Approximate values from a learned model (not calculations)

## V$_{2}$Cr$_{2}$C$_{3}$ in Cmcm, (130) face
ML-LDA results
surface energy: 2.35 J/m2

## CaCu$_{2}$GeS$_{4}$ in I$\bar{4}$2m
ML-r2SCAN results
hole mass: 1.06 m_e